- In₀.₄₃₇₅Ga₀.₅₆₂₅As₀.₆₂₅P₀.₃₇₅/AlAs₀.₃₁₂₅P₀.₆₈₇₅ interface grown on InP(001): ML-HSE06 with spin–orbit coupling (remark: this method failed a lab check) conduction band offset Ec(second layer) − Ec(first layer) 0.15 eV
- In₀.₃₇₅Al₀.₆₂₅P/In₀.₆₈₇₅Al₀.₁₂₅Ga₀.₁₈₇₅As interface grown on GaAs₀.₃₁₂₅Sb₀.₆₈₇₅(001): ML-HSE06 with spin–orbit coupling (remark: this method failed a lab check) conduction band offset Ec(second layer) − Ec(first layer) -0.51 eV
- Al₀.₃₁₂₅Ga₀.₆₈₇₅As/Al₀.₂₅Ga₀.₇₅As interface grown on InP(001): ML-HSE06 with spin–orbit coupling (remark: this method failed a lab check) conduction band offset Ec(second layer) − Ec(first layer) -0.06 eV
- Cd₀.₃₁₂₅Mg₀.₆₈₇₅S/Si₀.₇₈₁₂₅Ge₀.₂₁₈₇₅ interface grown on GaAs(001): ML-HSE06 with spin–orbit coupling (remark: this method failed a lab check) conduction band offset Ec(second layer) − Ec(first layer) -0.40 eV
- In₀.₈₇₅Al₀.₁₂₅As₀.₁₈₇₅P₀.₈₁₂₅/Hg₀.₀₆₂₅Cd₀.₃₇₅Mg₀.₅₆₂₅S interface grown on Zn₀.₆₂₅Cd₀.₃₇₅Se(001): ML-HSE06 with spin–orbit coupling (remark: this method failed a lab check) conduction band offset Ec(second layer) − Ec(first layer) 0.10 eV
- In0.1875Al0.75Ga0.0625As0.9375P0.0625/In0.4375Al0.5Ga0.0625P on GaAs(110): ML-HSE06 with spin–orbit coupling (remark: this method failed a lab check) conduction band offset Ec(second layer) − Ec(first layer) -0.01 eV
- Si₀.₇₁₈₇₅Ge₀.₂₈₁₂₅/InP interface grown on Si₀.₂₅Ge₀.₇₅(001): ML-HSE06 with spin–orbit coupling (remark: this method failed a lab check) conduction band offset Ec(second layer) − Ec(first layer) 0.24 eV
- Si₀.₂₈₁₂₅Ge₀.₆₅₆₂₅Sn₀.₀₆₂₅/Si₀.₅₉₃₇₅Ge₀.₄₀₆₂₅ interface grown on Ge(001): ML-HSE06 with spin–orbit coupling (remark: this method failed a lab check) conduction band offset Ec(second layer) − Ec(first layer) -0.42 eV